Machine-learning estimates, not calculations

[ML-estimated HSE] Hf1 O4 Si1 (space group I4_1/amd, tetragonal), F_{O}–Al_{Hf} pair: binding energy of the complex (positive means attraction) for neutral defects = 6.43 eV
[ML-HSE] baddeleyite-type HfO2, Nb_{Hf}–Cd_{Hf} pair: binding energy of the complex (positive means attraction) for neutral defects = 3.12 eV
[ML-predicted HSE] C (space group Fd-3m, cubic), Mg_{C}–La_{C} pair: binding energy of the complex (positive means attraction) for La_{C} (q = +1) + Mg_{C} (q = +1) ⇌ (La_{C}-Mg_{C}) (q = +2) = 6.76 eV
[ML-estimated HSE] 2H-MoS2 (space group P6_3/mmc, hexagonal), C_{S}–Al_{Mo} pair: binding energy of the complex (positive means attraction) for Al_{Mo} (q = -2) + C_{S} (q = -1) ⇌ (Al_{Mo}-C_{S}) (q = -3) = -0.17 eV
[ML-predicted HSE] Si2N2O (space group Cmc21), Mg on Si's site next to Sr on Si's site: binding energy of the complex (positive means attraction) for neutral defects = 2.33 eV
[ML-predicted HSE] zinc-blende InP (space group F-43m, cubic), Hf_{In}–Ca_{In} pair: binding energy of the complex (positive means attraction) for Ca_{In} (q = -1) + Hf_{In} (q = +1) ⇌ (Ca_{In}-Hf_{In}) (q = 0) = 0.32 eV
[ML-predicted HSE] α-quartz SiO2 (space group P3221), Hf on Si's site next to S on O's site: binding energy of the complex (positive means attraction) for Fermi energy at the conduction band edge = 1.11 eV
[ML-estimated HSE] diamond cubic Si (space group Fd-3m, cubic), Mn_{i}–C_{i} pair: binding energy of the complex (positive means attraction) for C_{i} (q = 0) + Mn_{i} (q = +1) ⇌ (C_{i}-Mn_{i}) (q = +1) = 2.13 eV
[surrogate HSE] 4H-SiC, Cl_{i}–In_{Si} pair: binding energy of the complex (positive means attraction) for Fermi energy at the conduction band edge = -0.06 eV
[surrogate HSE] cubic Sc2O3 (space group Ia-3), As on O's site next to Na on Sc's site: binding energy of the complex (positive means attraction) for As_{O} (q = 0) + Na_{Sc} (q = -2) ⇌ (As_{O}-Na_{Sc}) (q = -2) = 0.38 eV
[estimated HSE] zinc-blende SiGe, Sb_{Si}–Al_{Ge} pair, ordered alloy structure: binding energy of the complex (positive means attraction) for Al_{Ge} (q = -1) + Sb_{Si} (q = +1) ⇌ (Al_{Ge}-Sb_{Si}) (q = 0) = 0.58 eV
[estimated HSE] c-In2O3, S_{O}–Hf_{In} pair: binding energy of the complex (positive means attraction) for Hf_{In} (q = +1) + S_{O} (q = 0) ⇌ (Hf_{In}-S_{O}) (q = +1) = -0.27 eV
[estimated HSE] alpha-Al2O3 (space group R-3c), Se on O's site next to Te on O's site: binding energy of the complex (positive means attraction) for Fermi energy at the conduction band edge = 0.44 eV
[ML-HSE] Ge-I, Li_{i}–F_{i} pair: binding energy of the complex (positive means attraction) for Fermi energy at the conduction band edge = 0.55 eV
[ML-predicted HSE] beta-Ga2O3 (space group C2/m), As on O's site next to In on Ga's site: binding energy of the complex (positive means attraction) for As_{O} (q = 0) + In_{Ga} (q = 0) ⇌ (As_{O}-In_{Ga}) (q = 0) = -0.05 eV
[surrogate HSE] CuAu-I ordered InGaAs2, Mg_{In}–La_{Ga} pair, ordered alloy structure: binding energy of the complex (positive means attraction) for Fermi energy at the valence band edge = 0.04 eV